ML estimates for possibly hypothetical materials:

With ML-r²SCAN, we obtain for LaCa2Zn2In2 [R-3m] a ħω of the lowest plasmon of 11.4 eV.